Rough figures, taken from calculations and perturbed at random

approximate HSE06 predicts that the C_Si-H_i complex in 4H-SiC has a charge-conserving binding energy for C_Si(0) + H_i(-1) → C_Si–H_i(-1) of 0.88 eV.
approximate HSE06 predicts that Al in place of one Ge atom paired with substitutional F on the O sublattice in rutile GeO2 in P42/mnm has an association energy for Al_Ge(-1) + F_O(+1) → Al_Ge–F_O(0) of 0.19 eV.
approximate HSE06 predicts that the Y_Hf-H_i complex in Hf0.5Zr0.5O2 in hafnia's polar orthorhombic form, with Hf and Zr in alternate (001) planes has a stabilization energy of the pair in Y_Hf(-1) + H_i(+1) → Y_Hf–H_i(0) of -0.12 eV.
approximate HSE06 gives a nearest-neighbor pair of the O vacancy and a Ti atom occupying a Hf site in o-HfO2 in Pca21 an equilibrium binding energy at mid-gap of 0.62 eV.
approximate HSE06 gives a vacancy on the O sublattice paired with F at a site normally held by O at nearest-neighbour distance in hafnon (HfSiO4) (remark: the host may rearrange around F_O(-1)) a stabilization energy of the pair in F_O(-1) + v_O(-1) → F_O–v_O(-2) of 0.35 eV.
approximate HSE06 predicts that Ga on In's site next to Mo on In's site in bixbyite In2O3 has an equilibrium binding energy at the conduction band's bottom of -0.11 eV.
approximate r2SCAN predicts that F(i) with charge +1 in LaAlO3 in R-3c (rhombohedral) (remark: r2SCAN's barrier changed by +0.34 eV from the smaller supercell to the larger, so it may not be converged in the cell's size; At the highest saddle the closed shell isn't the lowest electronic state) has a migration energy (within the (0 0 1) plane) of 2.78 eV.
approximate HSE06 predicts that the nearest-neighbour configuration of the Si vacancy and F on the O sublattice in orthorhombic Si2N2O (remark: F_O–v_Si(-3) may not be converged) has a transition level above valence band (-2/-3) of 3.89 eV.
approximate HSE06 predicts that a complex of the Y-on-Al substitution and one Ti atom in place of a host Al atom at nearest-neighbour separation in alpha-Al2O3 has a binding energy (positive if they attract) (Ti_Al(-1) + Y_Al(0) + e⁻ → Ti_Al–Y_Al(-2)) of 0.23 eV.
approximate r2SCAN predicts that the interstitial Cr atom with charge +1 in GaP (zinc-blende, unpaired electrons: 5) has a rate-limiting migration barrier (in all three dimensions) of 0.33 eV.
approximate HSE06 gives the Si-on-B substitution and a single O atom replacing N side by side in cubic BN a binding energy (positive if they attract) (O_N(-1) + Si_B(+1) → O_N–Si_B(0)) of 2.74 eV.
approximate HSE06 predicts that the first-neighbour pair formed by one Sr atom in place of a host La atom and N substituting for O in hexagonal La2O3 has a binding energy (attraction positive) for N_O(0) + Sr_La(-1) → N_O–Sr_La(-1) of 0.09 eV.
approximate HSE06 gives the Zn_Ga substitutional defect immediately neighbouring the F-on-O substitution in β-Ga2O3 a transition level above valence band (+1/0) of 0.6 eV.
approximate HSE06 predicts that the C_Si-Te_Si pair in diamond cubic Si has a transition level above valence band (+1/0) of -0.08 eV.
approximate r2SCAN gives diffusing Sn interstitials in the +4 charge state in Sc2O3 (bixbyite) a rate-limiting migration barrier (in all three dimensions) of 2.59 eV.
approximate r2SCAN predicts that interstitial Au carrying total charge +1 in tetragonal SrTiO3 has a migration energy (in all three dimensions) of 1.61 eV.